Neural-network predictions for known or invented materials (not first-principles results).

Within ML-r2SCAN, amorphous HfO$_2$-Al$_2$O$_3$-La$_2$O$_3$ (22.7 mol% Al$_2$O$_3$ and 19.1 mol% La$_2$O$_3$, balance HfO$_2$) (remark: a learned potential made the glass) is found to have a static dielectric constant of 17.7.

Within ML-r2SCAN, amorphous SiO$_2$-Al$_2$O$_3$-Y$_2$O$_3$ (23.4 mol% Al$_2$O$_3$ and 14.5 mol% Y$_2$O$_3$, balance SiO$_2$) (remark: a learned potential made the glass) is found to have a static dielectric constant of 7.9.

amorphous SnO$_2$-In$_2$O$_3$-ZnO-ZrO$_2$ (25.1 mol% ZnO, 20.6 mol% ZrO$_2$ and 14.3 mol% In$_2$O$_3$, balance SnO$_2$) was studied in ML-r2SCAN (remark: a learned potential made the glass), where its static dielectric constant equals 16.6.

amorphous TiO$_2$-Ta$_2$O$_5$-HfO$_2$-SiO$_2$ (20.2 mol% HfO$_2$, 12.4 mol% Ta$_2$O$_5$ and 10.1 mol% SiO$_2$, balance TiO$_2$) was studied in ML-r2SCAN (remark: a learned potential made the glass), where its static dielectric constant equals 20.6.

Within ML-r2SCAN, amorphous In$_{0.57}$Sn$_{0.29}$Zn$_{0.14}$O$_{1.575}$ (remark: a learned potential made the glass) is found to have a static dielectric constant of 15.6.

Within ML-r2SCAN, amorphous Ta57Zr30Au13 oxide (remark: a learned potential made the glass) is found to have a static dielectric constant of 20.2.

amorphous C$_{59}$Al$_{41}$ (ρ = 2.253 g/cm³) was studied in ML-r2SCAN (remark: a learned potential made the glass), where its static dielectric constant equals 13.3.

amorphous In55Zn23Ga22 oxide was studied in ML-r2SCAN (remark: a learned potential made the glass), where its static dielectric constant equals 14.7.